# Machine-learning estimates for known or invented materials (not calculations)

ML-r2SCAN run on Li₁₅Bi₂AsBr₆ (space group No. 2), T/K = 300 finished: thermal-conductivity-weighted median phonon group velocity = 1.7 km/s
ML-r2SCAN+U run on Cu₂Sn₃O₈ (space group No. 186) finished: total magnetic moment per atom = 0.00 μ_B/atom